Estimates for ideal, clean interfaces

ML-r2SCAN+rVV10 run on tetragonal Mo5Ge3(110)/cubic LiI(110) (remark: this method failed a lab check: work of separation) finished: ideal work of separation (W_sep) = 0.7 J/m^2
ML-r2SCAN+rVV10 run on tetragonal HfO2(100)/monoclinic ZnWO4(010) finished: ideal work of separation (W_sep) = 1.2 J/m^2
ML-r2SCAN+rVV10 run on orthorhombic Pd3Te2(010)/orthorhombic MoO3(100) (remark: this method failed a lab check: work of separation) finished: ideal work of separation (W_sep) = 0.8 J/m^2
ML-r2SCAN+rVV10 run on tetragonal IrO2(101)/orthorhombic Pd7Se4(010) finished: ideal work of separation (W_sep) = 1.7 J/m^2